Estimated by a model fitted to DFT

Crystal; Functional; Remark; Interfacial work of separation [J/m²]
NbO(100) [Pm-3m] on top of VN(100) [Fm-3m]; ML-estimated r²SCAN+rVV10; -; 3.8
SmRh(111) [Pm-3m] on top of VTc(111) [Pm-3m]; ML-estimated r²SCAN+rVV10; -; 4.1
Pb(100) [Fm-3m] on top of HfMo2(100) [Fd-3m]; ML-estimated r²SCAN+rVV10; -; 2.8
Al4C3(0001) [R-3m] on top of Cs2PtC2(10-10) [P-3m1]; ML-estimated r²SCAN+rVV10; -; 0.4
Pnnm Pd2B(010) on I-43m Pd16S7(110); ML-estimated r²SCAN+rVV10; -; 3.1
ZnCN2(110) [I-42d] on top of KZnF3(110) [Pm-3m]; ML-estimated r²SCAN+rVV10; -; 0.6
Ti8Se3(001) [C2/m] on top of NbSb2(001) [C2/m]; ML-estimated r²SCAN+rVV10; -; 2.8
Pt(110) [Fm-3m] on top of CaF2(110) [Fm-3m]; ML-estimated r²SCAN+rVV10; this method failed a lab check: work of separation; 0.8
NbIr(100) [P4/mmm] on top of Ta2N(10-10) [P-31m]; ML-estimated r²SCAN+rVV10; -; 4.9
HoHg(110) [Pm-3m] on top of Ti5Si3(10-10) [P6_3/mcm]; ML-estimated r²SCAN+rVV10; -; 3
WTe2(001) [Pmn2_1] on top of MgGeN2(100) [Pna2_1]; ML-estimated r²SCAN+rVV10; this method failed a lab check: work of separation; 0.5
PtO2(110) [Pnnm] on top of FeGa3(001) [P4_2/mnm]; ML-estimated r²SCAN+rVV10; -; 3
Al(111) [Fm-3m] on top of Sn2S3(001) [Pnma]; ML-estimated r²SCAN+rVV10; this method failed a lab check: work of separation; 0.8
Zn2PN3(100) [Cmc2_1] on top of LaFeO3(110) [Pnma]; ML-estimated r²SCAN+rVV10; -; 1.5
PtSn(10-10) [P6_3/mmc] on top of InGaP2(100) [P-4m2] [zincblende (110)]; ML-estimated r²SCAN+rVV10; this method failed a lab check: work of separation; 1.7
V2C(010) [Pbcn] on top of TiRu(100) [Pm-3m]; ML-estimated r²SCAN+rVV10; -; 4.7